Machine-learning estimates, not calculations

Ag on Hf's site next to interstitial O in HfO2 (Pca21) was studied in estimated HSE06 hybrid DFT, where its binding energy (positive if they attract) (Fermi level at the conduction band's bottom) equals -0.21 eV.

Within surrogate r2SCAN meta-GGA, vacancy-assisted diffusion of substitutional arsenic on oxygen sites in corundum aluminum(III) oxide (R3̄c) (1+ charge state) is found to have a migration barrier of 2.78 eV.

Within ML-estimated HSE06 hybrid DFT, Ag on Si's site next to S on Si's site in diamond cubic Si (Fd-3m) is found to have a binding energy (positive if they attract) (between neutral defects) of 2.43 eV.

The (Be_C–In_C) defect complex in 4H-carborundum was studied in ML-HSE06 hybrid DFT (remark: shallow levels aren't counted), where its transition level above valence band (+1/0) equals 1.24 eV.

The (F_O–S_O) defect complex in low quartz (silicon(IV) oxide) was studied in ML-estimated HSE06 hybrid DFT, where its binding energy (positive if they attract) (F_O(-1) + S_O(0) → F_O–S_O(-1)) equals 0.72 eV.

Within ML-estimated HSE06 hybrid DFT, the (Al_C–Fᵢ) defect complex in carbon (C) (Fd3̄m) is found to have a binding energy (positive if they attract) (Fermi level at mid-gap) of -0.42 eV.

Within ML-estimated HSE06 hybrid DFT, the (Coᵢ–Oᵢ) defect complex in wurtzite gallium mononitride (P6₃mc) is found to have a binding energy (positive if they attract) (Co_i(+2) + O_i(+1) → Co_i–O_i(+3)) of 0.48 eV.

Within ML-HSE06 hybrid DFT, the (Be_Si–F_O) defect complex in zirconium(IV) silicate (ZrSiO₄) (I4₁/amd) (remark: shallow levels aren't counted) is found to have a transition level above valence band (+1/0) of 1.03 eV.

Feᵢ diffusion in β-gallium sesquioxide (C2/m) (1+ charge state) was studied in estimated r2SCAN meta-GGA, where its migration barrier equals 0.15 eV.

The (C_O–Cd_Zr) defect complex in hafnium zirconate (HfZrO₄) (Pc) (ordered alloy) was studied in ML-estimated HSE06 hybrid DFT, where its binding energy (positive if they attract) (between neutral defects) equals 5.78 eV.

The (V_O–V_Zr) defect complex in monoclinic zirconium(IV) oxide (P2₁/c) was studied in ML-HSE06 hybrid DFT (remark: shallow levels aren't counted), where its transition level above valence band (-2/-3) equals 4.97 eV.

Within surrogate HSE06 hybrid DFT, the (Mn_Al–Sn_Al) defect complex in w-aluminium nitride is found to have a binding energy (positive if they attract) (between neutral defects) of 3.01 eV.